Surrogate-model predictions

At the estimated r²SCAN+rVV10 level, Fm-3m Ac(111) on I4/mmm Sr4P2O(001) (remark: this method failed a lab check: work of separation) shows a work of separation of 0.8 J/m².

According to estimated r²SCAN+rVV10, a VP(10-10)/Ag3Sn(001) junction has a work of separation of 1.5 J/m².

At the estimated r²SCAN+rVV10 level, Pm-3m Ti3InN(100) on Ccce AuSn4(110) shows a work of separation of 2.3 J/m².

At the estimated r²SCAN+rVV10 level, a CsICl2(11-20)/hexagonal GaN(10-10) junction shows a work of separation of 0.4 J/m².

According to estimated r²SCAN+rVV10, a Ta6S(100)/Nb3Ge(110) junction has a work of separation of 4.3 J/m².

According to estimated r²SCAN+rVV10, a La10Si8O3(10-10)/NdPt2(111) junction has a work of separation of 2.7 J/m².

At the estimated r²SCAN+rVV10 level, Pt(001) on YOF(0001) (rhombohedral oxyfluoride structure) (remark: this method failed a lab check: a work of adhesion's change between two substrates) shows a work of separation of 0.5 J/m².

At the estimated r²SCAN+rVV10 level, a Ti2AlN(10-10)/KBr(100) junction (remark: this method failed a lab check: work of separation) shows a work of separation of 0.3 J/m².